Formula & Method & Remark & Work of separation [J m⁻²] \\
\hline
2L-Ta3I4 & ML-r2SCAN+rVV10 & this method failed a lab check & 0.280 \\
bilayer Sb3Se4 & ML-r2SCAN+rVV10 & this method failed a lab check & 0.335 \\
bilayer MnGeTe3 & ML-r2SCAN+rVV10 & this method failed a lab check & 0.325 \\
bilayer GaGeTe & ML-r2SCAN+rVV10 & this method failed a lab check & 0.251 \\
bilayer NaVI6 & ML-r2SCAN+rVV10 & this method failed a lab check & 0.256 \\
2L-NbPtS2 & ML-r2SCAN+rVV10 & this method failed a lab check & 0.438 \\
2L-PtI2 & ML-r2SCAN+rVV10 & this method failed a lab check & 0.313 \\
bilayer AlTiTe & ML-r2SCAN+rVV10 & this method failed a lab check & 0.388 \\
2L-Ca2As2S5 & ML-r2SCAN+rVV10 & this method failed a lab check & 0.286 \\
bilayer PbPO3F & ML-r2SCAN+rVV10 & this method failed a lab check & 0.354 \\
bilayer HgCdPI & ML-r2SCAN+rVV10 & this method failed a lab check & 0.319 \\
bilayer IrCu2S4 & ML-r2SCAN+rVV10 & this method failed a lab check & 0.460 \\
bilayer CsHg5Cl11 & ML-r2SCAN+rVV10 & this method failed a lab check & 0.375 \\
bilayer GeSe4Cl & ML-r2SCAN+rVV10 & this method failed a lab check & 0.259 \\
2L-Ga2Se5 & ML-r2SCAN+rVV10 & this method failed a lab check & 0.282 \\
bilayer TaS2Sb2 & ML-r2SCAN+rVV10 & this method failed a lab check & 0.360 \\